Estimated by a model fitted to DFT

[ML-estimated HSE06] diamond-cubic Ge (Fd-3m), Cu_i interstitial next to interstitial O: binding energy evaluated at the valence band's top = 0.25 eV
[ML-HSE06] β-Ga2O3, Nb_Ga-F_i complex: binding energy for Nb_Ga(+2) + F_i(-1) → Nb_Ga–F_i(+1) = 1.27 eV
[ML-HSE06] β-Si3N4, complex of oxygen in place of one nitrogen atom and rhenium at a silicon site: energy lowering upon pairing, O_N(+1) + Re_Si(+2) → O_N–Re_Si(+3) = -1.59 eV
[ML-HSE06] monoclinic ZrO2 (P21/c), Sn occupying one Zr site in the first coordination shell of N occupying one O site (remark: shallow levels aren't counted): ε(+5/+4) above the valence band maximum = 0.9 eV
[ML-predicted HSE06] hexagonal GaN, P-on-N substitution directly beside the Ni interstitial (remark: shallow levels aren't counted): +1/0 level relative to the VBM = 1.87 eV
[ML-estimated HSE06] monoclinic HfO2, nearest-neighbour configuration of the Nb_Hf substitutional defect and the Mo-on-Hf substitution (remark: shallow levels aren't counted): +3/+2 thermodynamic level below the CBM = 3.26 eV
[ML-HSE06] rutile SnO2, interstitially diffusing Cu carrying total charge +3: migration barrier = 0.5 eV
[ML-HSE06] silicon, -1 state of Br atom at an interstitial site: migration energy = 1.13 eV
[estimated HSE06] 4H-SiC, nearest-neighbor pair of Li substituting for C and a Ge atom occupying a C site: defect-pair binding energy for Ge_C(0) + Li_C(+2) → Ge_C–Li_C(+2) = 0.79 eV
[ML-HSE06] 2H-AlN, Y_Al substitutional defect with the Fe-on-Al substitution as its nearest neighbour: binding energy (positive if they attract) (Fe_Al(+1) + Y_Al(0) → Fe_Al–Y_Al(+1)) = 0.23 eV
[ML-HSE06] α-quartz SiO2, interstitial F next to interstitial K: binding energy associated with F_i(-1) + K_i(+1) → F_i–K_i(0) = 1.52 eV
[ML-estimated HSE06] corundum (Al2O3), C on O's site next to In on Al's site (remark: shallow levels aren't counted): ε(+3/+2) − E_V = 2.12 eV
[estimated HSE06] zircon (ZrSiO4), C_Zr-Fe_i complex: binding energy for C_Zr(-4) + Fe_i(0) → C_Zr–Fe_i(-4) = 3.29 eV
[surrogate r2SCAN] Sc2O3, mobile interstitial F in charge state -1, bixbyite: migration energy = 1.57 eV
[ML-predicted HSE06] cubic GaAs, Al substituting for Ga immediately neighbouring a single In atom replacing Ga: binding energy at E_F = the conduction band's bottom = -0.01 eV
[ML-estimated HSE06] anatase TiO2, complex of N on the O sublattice and a single Re atom replacing Ti at nearest-neighbour separation: reaction energy gain for N_O(-1) + Re_Ti(+2) → N_O–Re_Ti(+1) = 0.59 eV